# Neural-network predictions for possibly hypothetical materials (not simulated directly)

Task: estimate the ML-r2SCAN and r2SCAN+rVV10 result for Ge1 P2 Rb2 (space group Ibam, No. 72).
Answer: static dielectric constant 9

Task: estimate the ML-r²SCAN result for Al1 K1 O8 Si3 (space group P-1, No. 2).
Answer: static dielectric constant 5.5

Task: estimate the ML-r2SCAN+rVV10 result for C10H9NO6Zn (space group P-1, No. 2) (remark: without LO-TO splitting).
Answer: highest zone-center phonon frequency 3471 cm-1

Q: What does ML-r²SCAN give for O12 Pa1 W6 (space group P4, No. 75)?
A: The bulk modulus is 190 GPa.

Q: What does ML-RPBE give for a Ge1 Ti1(101) slab (space group Pnma, No. 62)?
A: The adsorption energy of H by RPBE is -0.3 eV.

Task: estimate the ML-r²SCAN result for Ca2SeO (space group F-43m).
Answer: bulk modulus 55 GPa

Task: estimate the ML-r2SCAN+rVV10 on a learned potential's paths result for cobalt hopping between interstitial positions in As3 Co4 P1 (space group P-43m, No. 215) (ion charge: 3, path: the easiest).
Answer: migration barrier 0.9 eV

Task: estimate the ML-r²SCAN result for an O7 Sr4(010) slab (space group C2/m, No. 12).
Answer: ionization energy 3.7 eV

Task: estimate the ML-r2SCAN+rVV10 result for melt-quenched amorphous 80La2O3–10.5Ta2O5–9.5ZrO2 (mol%) (remark: a learned potential made the glass).
Answer: Young's modulus 83 GPa

Q: What does ML-r2SCAN+rVV10 give for Hg4 Se3 Te1 (space group I-42m, No. 121)?
A: The estimated band gap is 0.0 eV.

Q: What does ML-r²SCAN give for crystalline Cu3Hf on amorphous HfO2 with 4.5 O/nm² between them (remark: a learned potential made the glass; this method failed a lab check)?
A: The effective work function is 4.0 eV.

Q: What does ML-HSE06 give for Gd1 O10 Pr1 Te4 (space group P1, No. 1)?
A: The electronic permittivity is 4.2.

Q: What does ML-HSE06 give for C15H14BrN (space group Cc, No. 9)?
A: The estimated band gap is 4.1 eV.

Q: What does ML-r2SCAN+rVV10 give for Sr2YUS6 (space group P21/c)?
A: The formation energy is -2.2 eV/atom.

Task: estimate the ML-r²SCAN result for Al7 Cu27 Na1 Sb3 (space group R-3m, No. 166).
Answer: shear modulus 43 GPa

Task: estimate the ML-r2SCAN+rVV10 result for a neutral missing aluminum atom (V_{Al}) in Al2 Be1 S4 (space group Pnma, No. 62) (Al-rich growth conditions).
Answer: formation energy 6.5 eV